Throughout this document, values are a machine-learned model's estimates of what the named functional would produce, not calculations or measurements. Some random noise has been added.

Result for AgMg(110) on iridium oxide (100) with B at a coverage of 1 ML between them (remark: not checked against measurements), ML-estimated r²SCAN level, work of separation (relaxed, with the impurity staying on whichever surface gives the lower energy): 2.41 J/m².
Modelling Ag on Si's site next to S on C's site in 3C-SiC (F-43m) with ML-estimated HSE, one finds that the binding energy of the complex (positive means attraction) for neutral pair from neutral constituents is 3.1 eV.
For the In_Si substitutional defect at the interface that silicon(100) forms with lanthanum tristannide (remark: an idealized interface), we find the ML-estimated r²SCAN energy of segregation (dopant at the optimal interface site minus dopant in the semiconductor) to be -1.54 eV.
Next is Re_W–Cuᵢ in tungstenite (WS₂) (P6₃/mmc, #194), where ML-estimated HSE puts the binding energy Eb for neutral defects (positive means attraction) at 0.8 eV.
